Ca2H15C15Br2N5 [Cc, no. 9] was studied in ML-r2SCAN+rVV10, where its E_f equals -0.3 eV/atom.
monolayer BiOI supported on Cd(10-10) was studied in ML-r2SCAN+rVV10 with HSE06 band edges (remark: this method failed a lab check), where its n-type Schottky barrier equals -0.4 eV.
Within ML-HSE06, CsAsPCl7 [Cc, no. 9] is found to have an optical dielectric constant of 3.1.
the ScRh–β-Ga2O3(001) interface was studied in ML-r2SCAN with HSE06 band edges (remark: this method failed a lab check), where its n-type Schottky barrier equals -0.1 eV.